Estimated by a model fitted to DFT

Formula & System & Functional & Eb for Fermi level at the host's own trapped hole's level (positive = bound) [eV] \\
\hline
ferroelectric orthorhombic HfO2 & complex of interstitial Fe and an O self-interstitial & ML-predicted HSE & -0.95 \\